- Ag$_2$YGe$_2$ (Cmc2$_1$, no. 36): ML-r²SCAN hydrostatic bulk modulus 87 GPa